Neural-network predictions (not first-principles results):

Calculations on the (321) surface of C42H24N4 in P-1 with ML-r2SCAN+rVV10 yield a valence band maximum below the vacuum level of 5.14 eV.

Calculations on the (100) surface of Cu3TaSe4 in P-43m with ML-r2SCAN yield a valence band maximum below the vacuum level of 4.64 eV.

With ML-r2SCAN, we obtain for the (101) surface of Al2SF4 in P42/n a valence band maximum below the vacuum level of 7.77 eV.

Calculations on the (101) surface of MnLi3O3 in P42/mnm with ML-r2SCAN+U+rVV10 yield a valence band maximum below the vacuum level of 3.98 eV.

Calculations on the (100) surface of CdAl2S4 (cadmium thioaluminate) in I-4 with ML-r2SCAN+rVV10 yield a valence band maximum below the vacuum level of 6.68 eV.

With ML-r2SCAN, we obtain for the (132) surface of KNO2 (potassium nitrite) in Cm a valence band maximum below the vacuum level of 5.16 eV.

Calculations on the (001) surface of TiBeI6 in C2221 with ML-r2SCAN yield a valence band maximum below the vacuum level of 6.44 eV.

With ML-r2SCAN+rVV10, we obtain for the (011) surface of AlSbO3 in P212121 a valence band maximum below the vacuum level of 6.35 eV.